Estimates for ideal, clean interfaces

| crystal | theory | remark | work of separation [J/m²] |
|---|---|---|---|
| Fd-3m HfMo2(100) on Ibam Ti6Ge5(010) | ML-r2SCAN+rVV10 | - | 3.81 |
| V3Sb(111) on top of Bi2Se3(0001) | ML-r2SCAN+rVV10 | this method failed a lab check: work of separation | 2.4 |
| fcc Co(111) on top of LuPd(110) | ML-r2SCAN+rVV10 | - | 3.12 |
| HoAs(100) on top of Nb2B3(010) | ML-r2SCAN+rVV10 | - | 2.3 |
| NiSi2(111) on top of Ho2O2Se(0001) | ML-r2SCAN+rVV10 | this method failed a lab check: work of separation | 2.01 |
| HoMg(100) on top of tetragonal HfO2(001) | ML-r2SCAN+rVV10 | this method failed a lab check: work of separation | 2.04 |
| PtGe(101) on top of Sb2TeSe2(0001) | ML-r2SCAN+rVV10 | this method failed a lab check: work of separation | 0.7 |
| LaScO3(001) covered by Cr(110) | ML-r2SCAN+rVV10 | this method failed a lab check: a work of adhesion's change between two substrates | 2.1 |
| Pm-3m LaCd(100) on P4/nmm CuMnAs(100) | ML-r2SCAN+rVV10 | - | 2.26 |
| PrHg(111) on top of K2MgH4(001) | ML-r2SCAN+rVV10 | this method failed a lab check: work of separation | 0.52 |
| CsBr(100) on top of GaSb(100) | ML-r2SCAN+rVV10 | - | 0.63 |
| P4132 Ta3Al2C(110) on I-42d CdSnP2(110) | ML-r2SCAN+rVV10 | this method failed a lab check: work of separation | 2.68 |
| TiN(100) on top of SrTl(100) | ML-r2SCAN+rVV10 | - | 1 |
| tetragonal MoO2(100) on top of NbTe4(111) | ML-r2SCAN+rVV10 | - | 0.55 |
| I4/mmm WSi2(001) on Pm-3m TmAu(100) | ML-r2SCAN+rVV10 | - | 3.81 |
| LaCu2(10-10) on top of V2AlC(10-10) | ML-r2SCAN+rVV10 | - | 2.23 |